Estimated by a model fitted to DFT

Pm-3m TmTl(111) on P6/mmm YCo5(11-21) | surrogate r²SCAN+rVV10 | work of separation: 3.08 J/m²
TiSi2(001) [Fddd]/La2O2Se(0001) [P-3m1] | surrogate r²SCAN+rVV10 (remark: this method failed a lab check: work of separation) | work of separation: 1.43 J/m²
NbN(10-10) [P-6m2]/K2SiF6(111) [Fm-3m] | surrogate r²SCAN+rVV10 (remark: this method failed a lab check: work of separation) | work of separation: 0.31 J/m²
TaRuSb(100) [F-43m]/CoO(100) [Fm-3m] | surrogate r²SCAN+rVV10 | work of separation: 1.63 J/m²